monoclinic ReWO5 (C2) by ML-r²SCAN+U -> magnetisation 0.003 T
triclinic As2S3 (P-1), O substitutional on S, growth conditions most conducive to defect formation by ML-r²SCAN+rVV10 with HSE06 band edges (remark: further charges may be stable) -> formation energy with Fermi level at valence band top (charge -1) 3.08 eV
tetragonal Ni5ZrGe (P4/mmm) by ML-r2SCAN -> resistivity times mean free path 31.4 ×10⁻¹⁶ Ω m²
orthorhombic Ag2SiSe3 (Imm2) by ML-r2SCAN -> resistivity times mean free path 473 ×10⁻¹⁶ Ω m²